ML estimates for real and hypothetical materials (not calculations)

lithium calcium mercury antimonide Li5Ca3Hg2Sb5 in Cmcm, #63; ML-r2SCAN+rVV10; net magnetic moment: 0.000 μB/atom
titanium rhodium germanide TiRh4Ge3 in P4/mmm, #123; ML-r2SCAN meta-GGA; net magnetic moment: 0.000 μB/atom
calcium niobium phosphide Ca2NbP3 in Ama2, #40; ML-r2SCAN meta-GGA; net magnetic moment: 0.000 μB/atom
AlSi3C3N in Pmm2, #25; ML-r2SCAN meta-GGA; net magnetic moment: 0.000 μB/atom
gold copper rhodium oxide Au2CuRhO4 in P2/m, #10; ML-r2SCAN meta-GGA; net magnetic moment: 0.001 μB/atom
thallium palladium titanium oxide TlPd2TiO5 in P2_1/c, #14; ML-r2SCAN meta-GGA; net magnetic moment: 0.000 μB/atom
potassium magnesium sulfide K2Mg2S3 in P2_1/c, #14; ML-r2SCAN meta-GGA; net magnetic moment: 0.000 μB/atom
Sr5FeO3Se in P-1, #2; ML-r2SCAN+rVV10; net magnetic moment: 0.000 μB/atom
aluminum titanium tantalum nitride AlTiTaN4 in P2/m, #10; ML-r2SCAN meta-GGA; net magnetic moment: 0.000 μB/atom
intermetallic K2Li2BaMg2 in R-3m, #166; ML-HSE06+D3; net magnetic moment: 0.002 μB/atom
NiCuAuZn in Pmmm; ML-r2SCAN meta-GGA; net magnetic moment: 0.000 μB/atom
calcium manganese arsenide CaMn2As2 in P2/m, #10; ML-r2SCAN meta-GGA; net magnetic moment: 0.000 μB/atom
intermetallic Ba2SrAl6Zn18 in Ibam, #72; ML-r2SCAN meta-GGA; net magnetic moment: 0.000 μB/atom
Rb2Na3LaTi2O8 in C2/c, #15; ML-HSE06 hybrid DFT; net magnetic moment: 0.000 μB/atom
thallium ytterbium telluride TlYbTe2 in C222, #21; ML-r2SCAN meta-GGA; net magnetic moment: 0.000 μB/atom
BeGaAsTe in Pmn2_1, #31; ML-r2SCAN+rVV10; net magnetic moment: 0.000 μB/atom